Estimates, from a fitted model

Columns: ML-estimated electrical resistivity [μΩ cm]; ML-estimated Debye temperature θ_D [kelvin]; ML-estimated atomic volume [Å³]; ML-estimated coefficient of thermal conductivity [W/(m K)]; ML-estimated melting point [kelvins]
Ga2 Gd3 Mn3 Si1 | 270 292 20.3 2.7 1466
YbNi2Pb | 44 189 16.94 19 1350
Ag1 Ge3 | 51 258 20.1 15 644
Nb0.87Zr0.13 | 35 253 18.64 24 2384
Se1 Si1 Ti2 | 66 484 16.29 12 1925
Bi2 Ga1 In1 | 78 156 33.6 2.9 534
Co2 O1 Sn4 | 55 284 17.89 11 1109